Machine-learning estimates, not calculations

An Y(Ga)-C(i) pair in wurtzite gallium nitride was studied in estimated HSE06 hybrid DFT, where its pairing energy for (Y(Ga)-C(i))[+1] from Y(Ga)[0] + C(i)[+1] (> 0 is attractive) equals 0.31 eV.
Within surrogate HSE06 hybrid DFT, a Ga(Ge)-O(i) pair in diamond-cubic germanium in Fd-3m is found to have a pairing energy for (Ga(Ge)-O(i))[−1] from Ga(Ge)[−1] + O(i)[0] (> 0 is attractive) of 0.12 eV.
Within ML-HSE06 hybrid DFT, an O(S)-Si(W) pair in 2H-tungsten disulfide is found to have a pairing energy for neutral defects (> 0 is attractive) of 0.2 eV.
Within surrogate HSE06 hybrid DFT, an Ag(Zr)-La(Zr) pair in monoclinic zirconia in P2_1/c is found to have a pairing energy for neutral defects (> 0 is attractive) of 1.06 eV.
A C(Si)-Si(i) pair in diamond cubic silicon was studied in ML-predicted HSE06 hybrid DFT, where its pairing energy for neutral defects (> 0 is attractive) equals 1.39 eV.
A Ge(Sn)-Sc(Sn) pair in rutile tin dioxide was studied in ML-predicted HSE06 hybrid DFT (remark: shallow levels aren't counted), where its (+2/+1) double donor level above the valence band equals 0.03 eV.
Within estimated HSE06 hybrid DFT, a Ba(Y)-F(O) pair in cubic yttrium oxide is found to have a pairing energy for (Ba(Y)-F(O))[+2] from Ba(Y)[+1] + F(O)[+1] (> 0 is attractive) of 0.19 eV.
Re migration by the vacancy mechanism in HfO2 in P21/c (monoclinic, on Hf's site, paired with a vacancy of Hf, charge -1) was studied in ML-HSE06 hybrid DFT, where its migration barrier equals 3.63 eV.